Estimated by a model fitted to DFT

Crystal	Method	Remark	Result
orthorhombic TaNi3(010)/monoclinic ZrO2(110)	ML-r2SCAN+rVV10	this method failed a lab check: work of separation	work of separation per unit area 2.15 J/m²
Pb(111) on Ta-terminated TaN(0001) (ε-TaN structure)	ML-r2SCAN+rVV10	this method has passed no lab check, and failed one on pairs that react	interface separation energy 3.27 J/m²
cubic MgAl2O4(100)/orthorhombic Cs2Se3(010)	ML-r2SCAN+rVV10	-	work of separation per unit area 0.65 J/m²
rhombohedral RbSmO2(10-14)/rhombohedral MoS2(0001)	ML-r2SCAN+rVV10	-	work of separation per unit area 0.58 J/m²
rhombohedral PtCoO2(0001)/orthorhombic Ca2Sn(100)	ML-r2SCAN+rVV10	this method failed a lab check: work of separation	work of separation per unit area 4.02 J/m²
tetragonal ZrAl3(001)/cubic Ge(100)	ML-r2SCAN+rVV10	this method failed a lab check: work of separation	work of separation per unit area 2.72 J/m²
orthorhombic Ni2Si(100)/orthorhombic HfSi(001)	ML-r2SCAN+rVV10	-	work of separation per unit area 4.2 J/m²
P42/mnm RuO2(100) on R-3m CaCN2(01-12)	ML-r2SCAN+rVV10	this method failed a lab check: work of separation	work of separation per unit area 0.87 J/m²